glassy Se57Ge21Te18Sn4 / ML-r²SCAN with HSE06's shift (remark: a learned potential made the glass; this method failed a lab check) / estimated Tauc gap: 1.25 eV